Formula & Method & Interfacial energy [J/m²] \\
\hline
MoIr–AlGaAs$_{2}$(001) interface & ML-r2SCAN & 1.3 \\